1. Hf6BeCr4N6(101) slab [Pbcm, No. 57]: ML-DFT-r2SCAN specific surface energy 2.21 J m-2
2. largely disordered Ta3W on amorphous Al2O3: ML-DFT-r2SCAN (remark: a learned potential made the glass; this method failed a lab check) effective work function 3.97 eV
3. LiInS2 [P6_3/mmc, No. 194]: ML-DFT-r2SCAN rigidity modulus 31.1 GPa
4. La14Mg9Sc2W7O47 [Cmm2]: ML-DFT-HSE06 high-frequency dielectric constant ε_∞ 4.66
5. Sc2NaC [P2_1/m, No. 11]: ML-DFT-r2SCAN bulk modulus 40.2 GPa
6. Zn [Fm-3m], dilute Co solute: ML-DFT-r2SCAN heat of solution ΔH_sol from the pure element 0.34 eV
7. amorphous As–Te–Se (45 at.% As, 28 at.% Te and 27 at.% Se): ML-r²SCAN+rVV10 (remark: a learned potential made the glass) ΔE_form 0.05 eV/atom
8. tetragonal FePt(100) with a tetragonal Cr5B3(112) overlayer: ML-r²SCAN+rVV10 (remark: this method failed a lab check) ideal work of separation 5.31 J m-2
9. Au3AgSe2S2(110) slab [Cmm2, No. 35]: ML-DFT-r2SCAN ionization energy 5.47 eV
10. Zr15Cr5N19 [P4/m, No. 83], neutral N monovacancy (VN), N-rich: ML-DFT-r2SCAN defect formation enthalpy ΔH_f 1.73 eV
11. C2H8FN4O4P [Cc, No. 9]: ML-r²SCAN+rVV10 rigidity modulus 8.7 GPa
12. amorphous Ti0.6Si0.28Ta0.12Ox: ML-DFT-r2SCAN (remark: a learned potential made the glass) estimated band gap including tail states 3.02 eV
13. Al5Sb3Pb8O20 [Cmc21]: ML-DFT-HSE06 estimated band gap 3.08 eV
14. SrLa7(051) slab [Immm, No. 71]: ML-DFT-r2SCAN specific surface energy 0.68 J m-2
15. PbYCuSe3 [Pnma, No. 62]: ML-DFT-r2SCAN m_e* 0.70 m0
16. Pm2GeO5 [P2_1/c, No. 14]: ML-DFT-r2SCAN bulk modulus 115 GPa
17. InGa2As3 [Imm2, No. 44], temperature: 300: ML-r²SCAN+rVV10 κ_L (avg., isotopically pure, 300 K, r2SCAN-BTE) 21.3 W/(m·K)
18. Rb3BiO4 [P-1]: ML-r²SCAN+rVV10 formation energy per atom -1.43 eV/atom
19. Cr2HfGeSe6 [Fdd2]: ML-r²SCAN+rVV10 (remark: without LO-TO splitting) ω_max(Γ) 269 cm-1
20. La2Fe17Ni4Ge5 [Fmmm, No. 69]: ML-DFT-r2SCAN formation energy per atom -0.13 eV/atom
21. Ba3Al16Cd2Te8Se21 [P4bm, No. 100]: ML-DFT-r2SCAN rigidity modulus 17.6 GPa
22. ZnWN2 [P6_3/mmc, No. 194], Al incorporated on the Zn sublattice (AlZn): ML-r²SCAN with HSE06 band edges (remark: further charges may be stable) (+/0) level relative to the valence band maximum 0.96 eV
23. Ta3Ru8Sn5(102) slab [P4/mmm, No. 123]: ML-RPBE S adsorption energy (RPBE) -2.04 eV
24. BeWN2 [P2_1/m, No. 11]: ML-DFT-r2SCAN estimated band gap 0.13 eV